Compound & Theory & Remark & Density [g/cm³] \\
\hline
amorphous W–Ta–Si (75 at.% W, 17 at.% Ta and 8 at.% Si) & ML-r2SCAN & a learned potential made the glass & 16.6 \\
amorphous B–Se (36 at.% B and 64 at.% Se) & ML-r²SCAN+rVV10 & a learned potential made the glass & 3.7 \\
amorphous NbWLaTiOx (Nb:W:La:Ti = 31:30:20:19) & ML-r²SCAN+rVV10 & a learned potential made the glass & 5.2 \\
amorphous Ta46Y24Cu30 & ML-r2SCAN & a learned potential made the glass & 10.5 \\